A fitted model's guesses for materials that may not exist (not first-principles results).

crystal	symmetry	theory	remark	result
Ba4Be3Th3O12S	P-43n, No. 218	ML-r²SCAN	-	vibrational free energy at 298 K 24 meV atom⁻¹
Nd7DySe8	Pmn21, No. 31	ML-r2SCAN+rVV10	-	elastic stiffness constant C66 40.8 GPa
a-InSiOx (In:Si = 53:47)	-	ML-r2SCAN with HSE06's shift	a learned potential made the glass; this method failed a lab check	n(633 nm) 1.789
Nd2Mg(SO4)2(TeO3)2	P-1, No. 2	ML-r²SCAN	-	bulk/shear modulus ratio 1.61